Learned estimates of DFT results for real and hypothetical materials:

amorphous Si69B20Sb11 oxide was studied in ML-r2SCAN (remark: a learned potential made the glass), where its total dielectric constant (electronic + ionic) equals 4.38.

orthorhombic Y6Te2CN2 (Immm) was studied in ML-r2SCAN+rVV10, where its ΔEf equals -1.36 eV atom⁻¹.

CaH7F5N4Zr (Pnma) was studied in ML-r2SCAN+rVV10, where its hole effective mass mp* equals 4.9 m0.

CaCdS2 (P4/mmm) was studied in ML-r2SCAN, where its average LTC at 300 K excluding isotope scattering, from r2SCAN Boltzmann transport calculations equals 4.4 W m⁻¹ K⁻¹.